Machine-learning estimates, not calculations

Within surrogate r2SCAN+rVV10, a tetragonal Ta2Si(211)/rhombohedral RbErO2(10-14) junction (remark: this method failed a lab check: work of separation) is found to have a work of separation of 1.25 J/m^2.